Machine-learning estimates, not calculations

Within ML-predicted HSE06 hybrid DFT, Fe on Al's site next to Ge on Al's site in α-Al2O3 (space group R-3c) (remark: shallow levels aren't counted) is found to have a transition level (3-/4-) above E_v of 8.03 eV. Arsenic on the nitrogen site paired with chlorine on the nitrogen site (As_N–Cl_N) in hexagonal GaN was studied in ML-estimated HSE06 hybrid DFT (remark: shallow levels aren't counted), where its transition level (2+/0) above E_v equals 2.99 eV. A sodium interstitial defect paired with an oxygen interstitial (Naᵢ–Oᵢ) in quartz (SiO₂) (space group P3₂21, trigonal) was studied in surrogate HSE06 hybrid DFT (remark: shallow levels aren't counted), where its donor level (1+/0) above E_v equals 2.76 eV.